Rough figures, taken from calculations and perturbed at random

Task: estimate the approximate HSE06 result for v_Hf-H_i in monoclinic HfO2 (P2_1/c) (remark: the host may rearrange around v_Hf–H_i(-5); v_Hf–H_i(-5) may not be converged).
Answer: transition level (3-/5-) above Ev 5.27 eV

Task: estimate the approximate HSE06 result for Ge_Al-Hf_Al in corundum (Al2O3).
Answer: binding energy of the complex ((Ge_Al–Hf_Al)′′ from Ge_Al′ + Hf_Al′, isolated defects minus complex) 1.89 eV

Q: What does approximate r2SCAN give for fluorine interstitial migration in Ga2O3 (C2/m) (β-phase, 1+ charge state) (remark: The lowest form's or the saddle's largest moves, in the smaller cell and then in HSE06, add up to over 0.8 Å, so HSE06's value is less sure; At the highest saddle the closed shell isn't the lowest electronic state)?
A: The migration barrier along [0 1 0] is 1.15 eV.